Estimates for ideal, clean interfaces

Compound & Theory & Remark & Work of separation [J/m²] \\
\hline
Pm-3n Nb3Au(100)/P4/mbm YB4(001) stack & ML-predicted r2SCAN+rVV10 & - & 4.75 \\
Fm-3m CaF2(110)/Cmcm La3TaO7(001) stack & ML-predicted r2SCAN+rVV10 & - & 1.71 \\
P6_3/mmc Ru(10-11)/P6/mmm BaAg5(11-21) stack & ML-predicted r2SCAN+rVV10 & - & 2.74 \\
P63/mmc NiAs(10-11) on Fm-3m Li3Sb(111) & ML-predicted r2SCAN+rVV10 & this method failed a lab check: work of separation & 1.28 \\
Pnma Ca3SiO(110)/P-6c2 BaTiSi3O9(0001) stack & ML-predicted r2SCAN+rVV10 & - & 1.65 \\
Pm-3n Nb3Pt(111)/Fm-3m Co(100) stack & ML-predicted r2SCAN+rVV10 & - & 4.07 \\
Fm-3m Rb2PbCl6(111) on R-3m KDyS2(0001) & ML-predicted r2SCAN+rVV10 & - & 0.52 \\
Pm-3m RuAl(100) on P63mc AlN(11-20) & ML-predicted r2SCAN+rVV10 & this method failed a lab check: work of separation & 2.99 \\